Rough figures, taken from calculations and perturbed at random

| compound | system | theory | remark | result |
|---|---|---|---|---|
| β-Ga2O3 | nearest-neighbour pair of a single Mg atom replacing Ga and a vacant Ga site | approximate HSE06 | Mg_Ga–v_Ga(-4) may not be converged; Mg_Ga–v_Ga can rearrange into a lower defect; v_Ga can rearrange into a lower defect | binding energy (positive if they attract) (Mg_Ga(-1) + v_Ga(-3) → Mg_Ga–v_Ga(-4)) -0.72 eV |
| 2H-AlN | Zn on Al's site next to a vacancy of Al | approximate HSE06 | Zn_Al–v_Al can rearrange into a lower defect | -1/-2 level relative to the VBM 2 eV |